Surrogate-model predictions

[estimated HSE06] monoclinic HfO2 in P21/c, nearest-neighbor pair of tantalum substituting for hafnium and substitutional lithium on the hafnium sublattice: binding energy with pair and constituents neutral = 3.85 eV
[surrogate HSE06] α-quartz SiO2, complex of Ge in place of one Si atom and Li on the Si site: complex binding energy with E_F at mid-gap = 0.25 eV
[ML-HSE06] 4H-SiC in P63mc, 1NN complex of Sc at a site normally held by Si with Sr on the C sublattice: complex binding energy, Sc_Si(-1) + Sr_C(+1) → Sc_Si–Sr_C(0) = 1.55 eV
[ML-estimated HSE06] alpha-GaN, Ge at a site normally held by Ga as a nearest neighbour of the Sr_Ga substitutional defect: energy gain upon Ge_Ga(+1) + Sr_Ga(-1) → Ge_Ga–Sr_Ga(0) = 0.55 eV
[ML-estimated HSE06] α-Al2O3, nearest-neighbour configuration of the Re-on-Al substitution and one N atom in place of a host O atom: binding energy associated with N_O(-1) + Re_Al(+1) → N_O–Re_Al(0) = 1.33 eV
[estimated HSE06] diamond cubic Si, complex of a V_Si vacancy and interstitial iron: association energy for v_Si(0) + Fe_i(+1) → v_Si–Fe_i(+1) = 1.51 eV